Surrogate-model predictions

4H-silicon carbide, manganese–manganese complex (Mnᵢ–Mnᵢ); estimated HSE06; complex binding energy (> 0 is attractive) for Mnᵢ⁺¹ + Mnᵢ⁺¹ ⇌ (Mnᵢ-Mnᵢ)⁺²: 1.16 eV
monoclinic HfO2 (space group P21/c), C on Hf's site next to Nb on Hf's site; ML-HSE06; complex binding energy (> 0 is attractive) for neutral pair from neutral constituents: 0.4 eV